Estimated by a model fitted to DFT

rutile TiO2 [P42/mnm], La on Ti's site next to interstitial Li / ML-predicted HSE06 hybrid DFT / binding energy (La_Ti^{1-} + Li_i^{1+} ⇌ (La_Ti-Li_i)^{0}, energy released on pairing): 0.02 eV
polar orthorhombic HfO2 [Pca21, #29], O_Hf-Be_i pair / surrogate HSE06 hybrid DFT (remark: shallow levels aren't counted) / transition level (5−/4−) below Ec: 0.43 eV
alpha-quartz GeO2, N_O-Sc_Ge pair / estimated HSE06 hybrid DFT / binding energy (N_O^{2+} + Sc_Ge^{1+} ⇌ (N_O-Sc_Ge)^{3+}, energy released on pairing): 2.4 eV
4H-SiC, P_C-V_C pair / ML-estimated HSE06 hybrid DFT / binding energy (Fermi level in the middle of the gap, energy released on pairing): 0.46 eV
beta-Si3N4 [P63/m], Hf on Si's site next to P on N's site / ML-HSE06 hybrid DFT / binding energy (Fermi level in the middle of the gap, energy released on pairing): -0.22 eV
β-Ga2O3, K_i-O_i pair / surrogate HSE06 hybrid DFT / binding energy (K_i^{1+} + O_i^{2-} ⇌ (K_i-O_i)^{1-}, energy released on pairing): 1.57 eV
MgO [Fm-3m], Al on Mg's site next to O on Mg's site / surrogate HSE06 hybrid DFT (remark: shallow levels aren't counted) / transition level (4−/3−) above Ev: 6.47 eV
α-Al2O3 [R-3c, #167], C_O-Sn_Al pair / surrogate HSE06 hybrid DFT (remark: shallow levels aren't counted) / donor level (0/1+) above Ev: 2.84 eV
2H-MoS2 [P63/mmc], Na on Mo's site next to interstitial O / estimated HSE06 hybrid DFT (remark: shallow levels aren't counted) / double acceptor level (2−/1−) below Ec: 0.51 eV
cubic Y2O3 [Ia-3], Mg on Y's site next to Nb on Y's site / ML-predicted HSE06 hybrid DFT / binding energy (Fermi level at the conduction band minimum, energy released on pairing): 0.14 eV
antiferrodistortive SrTiO3, Al_Sr-Fe_Ti pair / estimated HSE06 hybrid DFT / binding energy (Al_Sr^{1+} + Fe_Ti^{1+} ⇌ (Al_Sr-Fe_Ti)^{2+}, energy released on pairing): 0.04 eV
diamond cubic Si [Fd-3m], Al on Si's site next to Zn on Si's site / ML-HSE06 hybrid DFT (remark: shallow levels aren't counted) / acceptor level (1−/0) above Ev: 0.28 eV
zircon-type ZrSiO4, C_O-N_O pair / ML-predicted HSE06 hybrid DFT / binding energy (C_O^{2-} + N_O^{1-} ⇌ (C_O-N_O)^{3-}, energy released on pairing): -0.55 eV
diamond-cubic C, vacancy-assisted diffusion of substitutional barium on carbon sites, charge state -4 / ML-HSE06 hybrid DFT / migration barrier: 8.04 eV
GaP, interstitial platinum (Pt_i) diffusion, charge state 0 / ML-HSE06 hybrid DFT / migration barrier: 0.71 eV
ZnTe [F-43m], S migration by the vacancy mechanism, zinc-blende, on Te's site, paired with a vacancy of Te, charge +2 / estimated r2SCAN meta-GGA / migration barrier: 1.43 eV
InGaZnO4 [P2/m], Ti on Zn's site next to interstitial N, an ordered alloy / estimated HSE06 hybrid DFT (remark: shallow levels aren't counted) / triple donor level (2+/3+) above Ev: 0.87 eV
InP, Li_In-Cu_i pair / ML-predicted HSE06 hybrid DFT / binding energy (Fermi level at the conduction band minimum, energy released on pairing): 1.07 eV
hexagonal BN, Sr_B-V_B pair / ML-HSE06 hybrid DFT / binding energy (Sr_B^{1-} + V_B^{2-} ⇌ (Sr_B-V_B)^{3-}, energy released on pairing): 1.53 eV
wurtzite BeO, interstitial lanthanum (La_i) diffusion, charge state +3 / surrogate HSE06 hybrid DFT / migration barrier: 2.58 eV
monoclinic ZrO2 [P21/c, #14], Fe_Zr-Re_Zr pair / ML-estimated HSE06 hybrid DFT / binding energy (Fe_Zr^{2-} + Re_Zr^{0} ⇌ (Fe_Zr-Re_Zr)^{2-}, energy released on pairing): 0.15 eV
AlN, Re_Al-W_Al pair / ML-estimated HSE06 hybrid DFT / binding energy (Re_Al^{0} + W_Al^{1+} ⇌ (Re_Al-W_Al)^{1+}, energy released on pairing): 0.71 eV
2H-WSe2, Re_W-Ta_W pair / ML-estimated HSE06 hybrid DFT / binding energy (Re_W^{1+} + Ta_W^{1-} ⇌ (Re_W-Ta_W)^{0}, energy released on pairing): 0.37 eV
sinoite (Si2N2O), In_Si-Fe_i pair / ML-predicted HSE06 hybrid DFT / binding energy (neutral pair from neutral constituents, energy released on pairing): 3.71 eV
CdTe, Be_Cd-S_Te pair / ML-estimated HSE06 hybrid DFT / binding energy (neutral pair from neutral constituents, energy released on pairing): -0.12 eV
Ge, Bi_Ge-Fe_i pair / ML-HSE06 hybrid DFT (remark: shallow levels aren't counted) / double donor level (1+/2+) above Ev: 0.18 eV
zinc-blende GaAs [F-43m], B on Ga's site next to Sr on Ga's site / ML-HSE06 hybrid DFT / binding energy (B_Ga^{0} + Sr_Ga^{1-} ⇌ (B_Ga-Sr_Ga)^{1-}, energy released on pairing): 0.34 eV
zircon-type HfSiO4, S_O-V_Hf pair / surrogate HSE06 hybrid DFT (remark: shallow levels aren't counted) / transition level (4−/2−) below Ec: 3.69 eV
GaN, Be_Ga-Co_i pair / ML-HSE06 hybrid DFT / binding energy (Be_Ga^{0} + Co_i^{2+} ⇌ (Be_Ga-Co_i)^{2+}, energy released on pairing): 2.09 eV
rutile SnO2 [P42/mnm, #136], Zn_Sn-Cr_i pair / surrogate HSE06 hybrid DFT (remark: shallow levels aren't counted) / double donor level (1+/2+) below Ec: 2.41 eV
alpha-SnO, Ge_Sn-W_Sn pair / surrogate HSE06 hybrid DFT / binding energy (neutral pair from neutral constituents, energy released on pairing): -0.08 eV
cubic CeO₂, complex of copper substituting for cerium and indium substituting for cerium / ML-predicted HSE06 hybrid DFT (remark: shallow levels aren't counted) / double donor level (1+/2+) below Ec: 2.99 eV